Estimated by a model fitted to DFT

bcc Li(110)/tetragonal Pr2O2Te(103) interface
functional: ML-estimated r2SCAN+rVV10
remark: this method failed a lab check: work of separation
work of separation: 0.95 J/m²

δ-Ni2Si(100)/fluorite CaF2(111) interface
functional: ML-estimated r2SCAN+rVV10
remark: this method failed a lab check: work of separation
work of separation: 1.08 J/m²

cubic VN(100)/cubic GaAs(110) interface
functional: ML-estimated r2SCAN+rVV10
remark: this method failed a lab check: work of separation
work of separation: 0.78 J/m²

cubic Ar(100)/tetragonal Cs2HgO2(110) interface
functional: ML-estimated r2SCAN+rVV10
work of separation: 0.1 J/m²

cubic GaP(110)/tetragonal AlInP2(112) [zincblende (110)] interface
functional: ML-estimated r2SCAN+rVV10
work of separation: 2 J/m²

Pm-3m PrMg(110) on F-43m AgI(110)
functional: ML-estimated r2SCAN+rVV10
remark: this method failed a lab check: work of separation
work of separation: 1.27 J/m²

bcc Li(110)/cubic ZrN(100) interface
functional: ML-estimated r2SCAN+rVV10
work of separation: 1.51 J/m²

cubic YH2(111)/fcc Cu(110) interface
functional: ML-estimated r2SCAN+rVV10
work of separation: 1.91 J/m²